All results below come from a machine-learned surrogate that estimates what the named method would give; none is a calculation or measurement. Some random noise has been added.

If ML-estimated r2SCAN meta-GGA is used for substitutional Ga where Ru meets SiGe(110) (remark: an idealized interface), the resulting interfacial segregation energy (energy at the preferred interface site, taking the semiconductor interior as zero) is about -0.8 eV.
For the complex formed by the Al interstitial and the Ta interstitial in zincblende GaAs (F-43m), the ML-estimated HSE06 hybrid DFT E$_{b}$ (positive if bound) for neutral defects is 0.71 eV.
The table lists the ML-estimated HSE06 hybrid DFT binding energy (positive if they attract) (between neutral defects) for Sn on Si's site next to interstitial Hf in α-quartz SiO2 (P3221) as 4.68 eV.
The predicted trap binding energy (last interstitial only, all species neutral, positive if trapped) for an extra N atom between lattice sites held at a cluster of two N substituted next to a vacancy in α-Ge, using ML-estimated HSE06 hybrid DFT, is about 2.3 eV.
As for Be on a host lattice site placed at the HfGe-on-Ge(110) interface (remark: an idealized interface), the solute segregation energy (energy with the dopant at its preferred interface site less that with it in the semiconductor) with ML-estimated r2SCAN meta-GGA comes out at -0.5 eV.
The table lists the ML-estimated HSE06 hybrid DFT binding energy E_b (positive = bound) for neutral pair from neutral constituents for a complex of the sodium interstitial and an antimony vacancy defect in GaSb-I as 1.1 eV.
The best-site segregation energy that ML-estimated r2SCAN meta-GGA assigns to a substitutional In atom at the interface of SiGe(001) with an overlayer of FeB₄ (remark: an idealized interface) is about -1.4 eV.
This section concerns an extra Cu atom between lattice sites at the interface between Ni₃Si and Ge(001) (remark: an idealized interface), whose interfacial segregation energy in ML-estimated r2SCAN meta-GGA is -2.0 eV.
Our ML-estimated r2SCAN+rVV10 estimate of the relaxed separation work for CoAl(110) deposited over Mn at 0.38 monolayer coverage on V-ended VB₂(0001) (aluminium diboride type) (remark: this method has passed no lab check, and failed one on pairs that react) is about 3.8 J/m^2.
For a system consisting of a cluster of four In substituted next to a vacancy in diamond-cubic Ge (Fd-3m) with the O_i defect attached, the ML-estimated HSE06 hybrid DFT trapping energy (energy released when the neutral cluster binds one more neutral interstitial) is about 2.56 eV.
The ML-estimated r2SCAN meta-GGA result for the segregation energy (energy change on moving the dopant from inside the semiconductor to its most stable interface site) of an extra H atom between lattice sites in the interfacial region of HfW₂ (relaxed from COD 1538989)/Ge(001) (remark: an idealized interface) is about -1.9 eV.
The ML-estimated r2SCAN+rVV10 result for the impurity-modified work of separation of the La(111)/TaC(110) (rock salt type) interface after the addition of S at a dose of 5.9e14 cm^-2 (remark: this method has passed no lab check, and failed one on pairs that react) is about 4.14 J/m^2.
